Machine-learning estimates, not calculations

Calculations on a TbMg(100) [Pm3̄m]/Ru₅Si₃(110) [Pbam] junction with ML-r2SCAN+rVV10 yield an ideal work of separation of 3.9 J/m^2. With ML-r2SCAN+rVV10, we obtain for a Cs₂ZrCl₆(110) [Fm3̄m]/Gd₂Ti₂O₇(110) [Fd3̄m] junction an ideal work of separation of 0.5 J/m^2. With ML-r2SCAN+rVV10, we obtain for a VP(101̄0) [P6₃/mmc]/Y₂BiO₂(103) [I4/mmm] junction an ideal work of separation of 1.1 J/m^2. With ML-r2SCAN+rVV10, we obtain for a V₃S(110) [I4̄2m]/CoSn₂(110) [I4/mcm] junction an ideal work of separation of 2.2 J/m^2. Calculations on a ZrGe(110) [Pnma]/NdPdBi(110) [F4̄3m] junction with ML-r2SCAN+rVV10 (remark: this method failed a lab check: work of separation) yield an ideal work of separation of 1.8 J/m^2. Calculations on a ZnGa₂O₄(100) [Fd3̄m]/K₂UO₄(001) [I4/mmm] junction with ML-r2SCAN+rVV10 yield an ideal work of separation of 1 J/m^2. Calculations on a NbP(001) [I4₁md]/K₂PdCl₄(001) [P4/mmm] junction with ML-r2SCAN+rVV10 (remark: this method failed a lab check: work of separation) yield an ideal work of separation of 2.2 J/m^2. Calculations on a RuAl(100) [Pm3̄m]/TiSi₂(111) [Fddd] junction with ML-r2SCAN+rVV10 yield an ideal work of separation of 5.6 J/m^2.